These notes report only estimates from a machine-learned model of what the named methods would give, not calculations or measurements. Some random noise has been added.

For Au at an interstitial site at the interface of SiGe(110) with an overlayer of TiAl (remark: an idealized interface), ML-r2SCAN gives the segregation energy (minimum dopant energy over interface sites minus its energy within the semiconductor) as -2.3 eV.
In the case of Te on the Ge sublattice located at the Ge(110)/ScSi (CrB type) boundary (remark: an idealized interface), the best-site segregation energy from ML-r2SCAN is about -2.76 eV.
Estimated interfacial segregation energy for N at an interstitial site at the Zr/Si(111) interface (remark: an idealized interface) (ML-r2SCAN): -3.2 eV.
According to ML-r2SCAN, the segregation energy (energy change on moving the dopant from inside the semiconductor to its most stable interface site) for one Zr atom in an interstitial position at the interface of Be5Au on Si(001) (remark: an idealized interface) equals -2.1 eV.
Checked the ML-r2SCAN interface segregation energy (lowest-energy interface site minus semiconductor bulk site) for interstitial Fe at the boundary between SiGe(110) and a film of Mo3Ge (remark: an idealized interface) and got -2.17 eV.
The ML-r2SCAN result for the interface segregation energy (referenced to the dopant inside the semiconductor, negative if the best interface site attracts it) of Sn at a site normally held by Si at the interface of Si(111) with an overlayer of BaGe (remark: an idealized interface) is -0.93 eV.
This section concerns the Na interstitial at an interface site in the LaB6 (relaxed from COD 2104747)/Si(111) stack (remark: an idealized interface), whose segregation energy (negative when the best interface site is more stable than a site inside the semiconductor) in ML-r2SCAN is about -1.0 eV.
For one C atom in an interstitial position at the Si(001) face beneath a layer of HfSn (relaxed from COD 2310242) (remark: an idealized interface), the bulk-to-interface transfer energy (dopant energy at the best interface site minus that in the semiconductor) at the ML-r2SCAN level of theory is -1.74 eV.
According to ML-r2SCAN, the dopant segregation energy for interstitial Na at the interface between In (body-centred tetragonal) and Ge(110) (remark: an idealized interface) equals about -1.75 eV.
This section concerns the In-on-Si substitution at the interface of Si(111) with an overlayer of Au (fcc) (remark: an idealized interface), whose bulk-to-interface transfer energy (dopant energy at the best interface site minus that in the semiconductor) in ML-r2SCAN is -2.1 eV.
ML-r2SCAN segregation energy (energy change on moving the dopant from inside the semiconductor to its most stable interface site) for one Cl atom in an interstitial position at the buried interface of Ti5Ge3-covered Ge(001) (remark: an idealized interface): -2.5 eV.
